Rough figures, taken from calculations and perturbed at random.

The approximate r2SCAN functional places the maximum saddle-point energy of jumps in which the solute moves for Cl migration by the vacancy mechanism in GeO2 (P3121, α-quartz, on O's site, paired with a vacancy of O, charge +3) (remark: The guest and the vacancy have formal charges of one sign, so they may repel, and be kept together only by the definition) at about 1.75 eV.
Modelling the Ca–vacancy pair moving on the Y sublattice in bixbyite yttrium sesquioxide (4- charge state) (remark: The guest and the vacancy have formal charges of one sign, so they may repel, and be kept together only by the definition) with approximate r2SCAN, one finds that the maximum saddle-point energy of jumps in which the solute moves is 2.9 eV.
With exchange and correlation described by approximate r2SCAN, the maximum saddle-point energy of jumps in which the solute moves for the Te–vacancy pair moving on the As sublattice in zinc-blende aluminium arsenide (neutral charge state) is about 2.74 eV.
Approximate HSE06 maximum saddle-point energy of jumps in which the solute moves for the S–vacancy pair moving on the N sublattice in β-trisilicon tetranitride (2+ charge state): 5.5 eV.
Q: What is the approximate HSE06 maximum saddle-point energy of jumps in which the solute moves for the Ca–vacancy pair moving on the Al sublattice in corundum aluminum(III) oxide (4- charge state) (remark: 2 of the search's elastic bands or relaxations gave no result, which could hide a lower path; The guest and the vacancy have formal charges of one sign, so they may repel, and be kept together only by the definition)? A: 2.92 eV.
For Fe migration by the vacancy mechanism in BN (F-43m, zinc-blende, on B's site, paired with a vacancy of B, charge -3, unpaired electrons: 1), approximate r2SCAN gives the maximum saddle-point energy of jumps in which the solute moves as about 1.78 eV.
Approximate r2SCAN | the B–vacancy pair moving on the C sublattice in rock-salt titanium(IV) carbide | maximum saddle-point energy of jumps in which the solute moves | 2.30 eV
The maximum saddle-point energy of jumps in which the solute moves that approximate r2SCAN assigns to the Ga–vacancy pair moving on the Ti sublattice in C54 titanium disilicide is 2.63 eV.
For the In–vacancy pair moving on the B sublattice in zinc-blende boron nitride (3- charge state), the approximate HSE06 maximum saddle-point energy of jumps in which the solute moves is about 0.24 eV.
The table lists the approximate HSE06 maximum saddle-point energy of jumps in which the solute moves for the Si–vacancy pair moving on the Hf sublattice in polar orthorhombic hafnium(IV) oxide (4- charge state) as about 3.52 eV.
The approximate r2SCAN prediction for the maximum saddle-point energy of jumps in which the solute moves of Ge migration by the vacancy mechanism in Co (P63/mmc, hcp, on Co's site, paired with a vacancy of Co) is 0.02 eV.
The short answer is that the approximate r2SCAN maximum saddle-point energy of jumps in which the solute moves for Mg migration by the vacancy mechanism in Cu (Fm-3m, fcc, on Cu's site, paired with a vacancy of Cu) is about 0.33 eV.
The table lists the approximate HSE06 maximum saddle-point energy of jumps in which the solute moves for the S–vacancy pair moving on the O sublattice in corundum aluminum(III) oxide (neutral charge state) (remark: At the highest saddle the closed shell isn't the lowest electronic state) as about 4.7 eV.
The approximate r2SCAN number for the maximum saddle-point energy of jumps in which the solute moves of the Zr–vacancy pair moving on the Al sublattice in corundum aluminum(III) oxide (2- charge state) is 1.7 eV.
The short answer is that the approximate HSE06 maximum saddle-point energy of jumps in which the solute moves for the Al–vacancy pair moving on the B sublattice in zinc-blende boron monoarsenide (3- charge state) (remark: The r2SCAN search in 216 sites also met a path whose top is at only about 3.4 eV) is 1.52 eV.
